orthorhombic Ag3La (Pmmn) was studied in ML-DFT (r2SCAN), where its ρλ along the most favorable axis equals 15 ×10⁻¹⁶ Ω m². Within ML-r2SCAN+U, monoclinic Au2Cu7O16Se3 (Cm) (300 K) is found to have a lattice part of the thermal conductivity along c of 1.6 W/m-K.